Surrogate-model predictions

h-boron nitride (space group P6_3/mmc, #194), Lu replacing B next to Cl replacing N | ML-predicted DFT-HSE06 (remark: shallow levels aren't counted) | transition level above valence band (+2/+1): 2.62 eV
hafnia (space group P2_1/c, #14), diffusion of O-site P via O vacancies, monoclinic, q = -1 | estimated DFT-HSE06 | migration barrier: 3.22 eV
4H-silicon carbide, P replacing Si next to Ag replacing C | surrogate DFT-HSE06 | binding energy (positive if they attract) (Ag_C(-2) + P_Si(+1) → Ag_C–P_Si(-1)): 2.06 eV
HZO (space group Pc, #7), Lu replacing Hf next to Cd replacing Zr, ordered alloy structure | ML-estimated DFT-HSE06 (remark: shallow levels aren't counted) | transition level above valence band (-1/-3): 1.38 eV
wurtzite AlN (space group P63mc), As on N's site next to Cl on N's site | ML-estimated DFT-HSE06 | binding energy (positive if they attract) (between neutral defects): 0.3 eV
C (space group Fd-3m), P on C's site next to Pt on C's site | estimated DFT-HSE06 (remark: shallow levels aren't counted) | transition level above valence band (+2/+1): 0.11 eV
hafnon (hafnium silicate), Fe replacing Hf next to C replacing Hf | estimated DFT-HSE06 | binding energy (positive if they attract) (C_Hf(-4) + Fe_Hf(-2) → C_Hf–Fe_Hf(-6)): -1.45 eV
Cu2O (space group Pn-3m), K on Cu's site next to La on Cu's site | surrogate DFT-HSE06 | binding energy (positive if they attract) (K_Cu(0) + La_Cu(0) → K_Cu–La_Cu(0)): 0.19 eV
zinc-blende gallium phosphide (space group F-43m, #216), H at an interstitial site next to La replacing Ga | ML-estimated DFT-HSE06 | binding energy (positive if they attract) (La_Ga(0) + H_i(-1) → La_Ga–H_i(-1)): 0.32 eV
gallium(III) oxide (space group C2/m, #12), B interstitial migration, β-phase, q = +1 | ML-predicted DFT-HSE06 | migration barrier: 1.39 eV
hexagonal gallium nitride, Co at an interstitial site next to In replacing Ga | ML-DFT-HSE06 (remark: shallow levels aren't counted) | transition level above valence band (+2/+1): 1.32 eV
bixbyite indium(III) oxide (space group Ia-3, #206), Si replacing O next to N replacing O | ML-DFT-HSE06 (remark: shallow levels aren't counted) | transition level above valence band (+3/+1): 2.32 eV
zirconium silicate (space group I4_1/amd, #141), Be at an interstitial site next to Zn replacing Si | ML-DFT-HSE06 | binding energy (positive if they attract) (Zn_Si(0) + Be_i(+2) → Zn_Si–Be_i(+2)): 0.73 eV
diamond-cubic germanium (space group Fd-3m, #227), vanadium at an interstitial site next to Cl at an interstitial site | surrogate DFT-HSE06 | binding energy (positive if they attract) (Cl_i(0) + vanadium_i(0) → Cl_i–vanadium_i(0)): 1.14 eV
alpha-quartz silica (space group P3_221, #154), N at an interstitial site next to Ga replacing Si | ML-estimated DFT-HSE06 | binding energy (positive if they attract) (between neutral defects): 3.05 eV
2H-MoS2 (space group P63/mmc), Ti on Mo's site next to W on Mo's site | ML-estimated DFT-HSE06 (remark: shallow levels aren't counted) | transition level above valence band (0/-1): 0.15 eV